Surrogate-model predictions for real and hypothetical materials (not simulated directly)

CdMgSe (Cd fraction 0.25)/InAsP (P fraction 0.6875) interface, coherently strained to (110)-oriented InP
functional: ML-HSE06 with spin–orbit coupling
remark: this method failed a lab check
valence band discontinuity ΔEv (positive if higher in Cd0.25Mg0.75Se): -1.27 eV

In0.3125Al0.3125Ga0.375As0.625Sb0.375/In0.5Al0.5As0.5Sb0.5 on GaSb(001)
functional: ML-HSE06 with spin–orbit coupling
remark: this method failed a lab check
valence band discontinuity ΔEv (positive if higher in In0.3125Al0.3125Ga0.375As0.625Sb0.375): 0.14 eV

Al0.75Ga0.25As0.4375P0.5625/AlGaP (Al fraction 0.3125) interface, coherently strained to (001)-oriented Al0.25Ga0.75P
functional: ML-HSE06 with spin–orbit coupling
remark: this method failed a lab check
valence band discontinuity ΔEv (positive if higher in Al0.75Ga0.25As0.4375P0.5625): 0.10 eV

GaSb/InAlAs (In fraction 0.0625) interface, coherently strained to (001)-oriented AlSb
functional: ML-HSE06 with spin–orbit coupling
remark: this method failed a lab check
valence band discontinuity ΔEv (positive if higher in GaSb): 0.75 eV

InGaAs (In fraction 0.875)/In0.5Al0.3125Ga0.1875As interface, coherently strained to (110)-oriented InP
functional: ML-HSE06 with spin–orbit coupling
remark: this method failed a lab check
valence band discontinuity ΔEv (positive if higher in In0.875Ga0.125As): 0.31 eV

In0.3125Ga0.6875As0.8125Sb0.1875/In0.8125Al0.1875As0.25P0.75 interface, coherently strained to (001)-oriented InP
functional: ML-HSE06 with spin–orbit coupling
remark: this method failed a lab check
valence band discontinuity ΔEv (positive if higher in In0.3125Ga0.6875As0.8125Sb0.1875): 0.60 eV

In0.25Ga0.75As0.625Sb0.375/AlAs0.125P0.25Sb0.625 interface, coherently strained to (110)-oriented CdTe
functional: ML-HSE06 with spin–orbit coupling
remark: this method failed a lab check
valence band discontinuity ΔEv (positive if higher in In0.25Ga0.75As0.625Sb0.375): 0.32 eV

GaSb/In0.25Al0.75As0.875P0.125 interface, coherently strained to (001)-oriented InAs
functional: ML-HSE06 with spin–orbit coupling
remark: this method failed a lab check
valence band discontinuity ΔEv (positive if higher in GaSb): 0.80 eV